Estimated by a model fitted to DFT

* hexagonal K3As(0001) on cubic BaZrO3(100): surrogate r2SCAN+rVV10 work of separation per unit area 0.86 J m⁻²
* Ba(110) deposited on Y2Si2O7(111) (thortveitite structure): surrogate r2SCAN+rVV10 (remark: this method failed a lab check: a work of adhesion's change between two substrates) interface separation energy 0.94 J m⁻²
* Pm-3m YbIn(110) on P42/nmc ZrO2(001): surrogate r2SCAN+rVV10 (remark: this method failed a lab check: work of separation) work of separation per unit area 1.44 J m⁻²
* β-W(110) on bcc Nb(110): surrogate r2SCAN+rVV10 work of separation per unit area 4.97 J m⁻²
* rutile IrO2(100) on cubic Li2S(110): surrogate r2SCAN+rVV10 (remark: this method failed a lab check: work of separation) work of separation per unit area 1.66 J m⁻²
* orthorhombic Pd7Se4(100) on fcc Rh(100): surrogate r2SCAN+rVV10 work of separation per unit area 3.12 J m⁻²
* Mg(0001) deposited on ZnAl2O4(001) (spinel structure): surrogate r2SCAN+rVV10 (remark: this method failed a lab check: a work of adhesion's change between two substrates) interface separation energy 1.01 J m⁻²
* R3m CsGeI3(11-20) on Fm-3m ZrO2(110): surrogate r2SCAN+rVV10 work of separation per unit area 0.49 J m⁻²
* A15 Cr3Si(110) on TiSi2-type RuAl2(111): surrogate r2SCAN+rVV10 (remark: this method failed a lab check: work of separation) work of separation per unit area 4.42 J m⁻²
* Be(0001) deposited on YVO4(110) (zircon structure): surrogate r2SCAN+rVV10 (remark: this method failed a lab check: a work of adhesion's change between two substrates) interface separation energy 0.96 J m⁻²
* cubic LuMg(100) on hexagonal InN(11-20): surrogate r2SCAN+rVV10 (remark: this method failed a lab check: work of separation) work of separation per unit area 3.38 J m⁻²
* monoclinic ZrTe3(10-1) on monoclinic Ga2Se3(010): surrogate r2SCAN+rVV10 (remark: this method failed a lab check: work of separation) work of separation per unit area 0.55 J m⁻²
* P4/mmm FePt(101) on F-43m AlAs(111)A: surrogate r2SCAN+rVV10 (remark: this method failed a lab check: work of separation) work of separation per unit area 1.85 J m⁻²
* Ag(001) on YB6(111) (calcium hexaboride structure): surrogate r2SCAN+rVV10 (remark: this method has passed no lab check, and failed one on pairs that react) interface separation energy 1.45 J m⁻²
* hexagonal Pt2Ge(11-21) on orthorhombic ScSi(001): surrogate r2SCAN+rVV10 work of separation per unit area 3.71 J m⁻²
* Pm-3m TiIr3(110) on Fd-3m ZnAl2O4(110): surrogate r2SCAN+rVV10 (remark: this method failed a lab check: work of separation) work of separation per unit area 2.3 J m⁻²
* cubic Cu3Au(111) on zircon-type TaBO4(110): surrogate r2SCAN+rVV10 (remark: this method failed a lab check: work of separation) work of separation per unit area 1.09 J m⁻²
* orthorhombic Cu3Ge(001) on rhombohedral RbSmSe2(10-11): surrogate r2SCAN+rVV10 (remark: this method failed a lab check: work of separation) work of separation per unit area 0.62 J m⁻²
* Ag(001) deposited on V2C(111) (ζ-Fe2N structure): surrogate r2SCAN+rVV10 (remark: this method has passed no lab check, and failed one on pairs that react) interface separation energy 2.45 J m⁻²
* hexagonal NbN(10-12) on 413 MAX phase AlTi4N3(0001): surrogate r2SCAN+rVV10 work of separation per unit area 4.53 J m⁻²
* tetragonal Ba3In2O6(001) on rhombohedral SrNiF6(11-20): surrogate r2SCAN+rVV10 work of separation per unit area 0.95 J m⁻²
* monoclinic HfZrO4(10-2) [ferroelectric hafnia (210)] on rhombohedral Fe2O3(01-12): surrogate r2SCAN+rVV10 work of separation per unit area 1.85 J m⁻²
* body-centered tetragonal In(001) on tetragonal CdSnP2(110): surrogate r2SCAN+rVV10 (remark: this method failed a lab check: work of separation) work of separation per unit area 0.88 J m⁻²
* Cmcm VB(010) on Fm-3m Al(111): surrogate r2SCAN+rVV10 work of separation per unit area 4.42 J m⁻²